Surrogate-model predictions

## alpha-quartz SiO2 [P3221], complex of aluminum replacing a silicon atom and sodium on the silicon site
ML-predicted HSE06 results
remark: shallow levels aren't counted
transition level above valence band (0/-1): 2.24 eV